Estimated by a model fitted to DFT

HfN(100) (Fm-3m) on top of V8N(100) (P4_2/mnm); ML-r²SCAN+rVV10; W_sep 3.82 J/m²
Co2MnSi(111) (Fm-3m) on top of La2O2Te(101) (I4/mmm); ML-r²SCAN+rVV10 (remark: this method failed a lab check: work of separation); W_sep 1.44 J/m²
Ni3P(110) (I-4) on top of ScSi(111) (Cmcm); ML-r²SCAN+rVV10; W_sep 2.67 J/m²
YPo(100) (Fm-3m) on top of SrY2O4(100) (Pnma); ML-r²SCAN+rVV10 (remark: this method failed a lab check: work of separation); W_sep 0.66 J/m²
P21/c MoO2(010) on Cmc21 Zn2PN3(100); ML-r²SCAN+rVV10 (remark: this method failed a lab check: work of separation); W_sep 0.79 J/m²
Tl(0001)/PtSi(210); ML-r²SCAN+rVV10 (remark: this method has passed no lab check, and failed one on pairs that react); W_sep 1.33 J/m²
Pm-3m SrTl(110) on F-43m CuI(110); ML-r²SCAN+rVV10 (remark: this method failed a lab check: work of separation); W_sep 1.1 J/m²
BaNiO3(10-10) (P6_3/mmc) on top of BaSb2O6(11-20) (P-31m); ML-r²SCAN+rVV10; W_sep 0.72 J/m²
Sr2Si(001) (Pnma) on top of Sm2O2S(01-11) (P-3m1); ML-r²SCAN+rVV10; W_sep 0.82 J/m²
Fdd2 Y3Ge5(001) on R-3m Al4C3(0001); ML-r²SCAN+rVV10 (remark: this method failed a lab check: work of separation); W_sep 0.93 J/m²
HoHg(100) (Pm-3m) on top of TiS3(001) (P2_1/m); ML-r²SCAN+rVV10 (remark: this method failed a lab check: work of separation); W_sep 3.47 J/m²
PtTe2(0001) (P-3m1) on top of CuInSe2(101) (I-42d); ML-r²SCAN+rVV10 (remark: this method failed a lab check: work of separation); W_sep 0.37 J/m²
CdGeAs2(100) (I-42d) on top of Al2O3(100) (C2/m); ML-r²SCAN+rVV10; W_sep 0.27 J/m²
GeTe(100) (Fm-3m) on top of BaHI(001) (P4/nmm); ML-r²SCAN+rVV10; W_sep 0.2 J/m²
Ga2Te5(100) (I4/m) on top of CaGeN2(110) (I-42d); ML-r²SCAN+rVV10; W_sep 0.61 J/m²
MoO2(100) (P4_2/mnm) on top of HfO2(210) (Pca2_1); ML-r²SCAN+rVV10 (remark: this method failed a lab check: work of separation); W_sep 2.13 J/m²